Crystal	Space group	Case	Theory	Result
normal spinel NiAl₂O₄(100) surface	-	-	ML-RPBE	E_ad of Cl using RPBE -0.4 eV
tetragonal Mn₂FeCo(001) surface	P4/nmm	-	ML-RPBE	E_ad of O using RPBE -0.9 eV
trigonal Nb₂PtB₃(0001) surface	P3̄m1	-	ML-RPBE	*OH adsorption energy ΔE from RPBE 0.9 eV
monoclinic RbHfTi₂N₄(001) surface	P2₁/m	-	ML-RPBE	E_ad of H using RPBE -0.1 eV
trigonal Y₁₅Sc₄B₃Te₉S₈(101̄0) surface	P3	-	ML-RPBE	*HCOO adsorption energy ΔE from RPBE -3.1 eV
rhombohedral BaYInCuSe₄(31̄2̄1) surface	R3	-	an ML model of the study of adsorption in HSE06 (starting from r²SCAN's structures)	HSE06-calculated hydrogen adsorption energy ΔE_H 0.3 eV
tetragonal La₃BiN(001) surface	P4/mmm	-	an ML model of the study of adsorption in HSE06 (starting from r²SCAN's structures)	NH₃ adsorption energy (HSE06) -0.7 eV
rhombohedral ZnGeC(0001) surface	R3̄m	-	ML-RPBE	E_ad of C using RPBE 4.3 eV
HoIr2Sn	Pmma	(001) surface	ML-RPBE	E_ad of H using RPBE -0.1 eV
rhombohedral Y₂Mn₈NiB₁₆(101̄4) surface	R3̄m	-	ML-r2SCAN meta-GGA	energy of adsorption of OH (r²SCAN meta-GGA) -1.6 eV
Ta2Cr2N3	C2/m	(31-1) surface	ML-RPBE	*NH adsorption energy ΔE from RPBE -0.7 eV
tetragonal MgIn₅Sn₄(001) surface	P4/mmm	-	ML-RPBE	*CO adsorption energy ΔE from RPBE 0.0 eV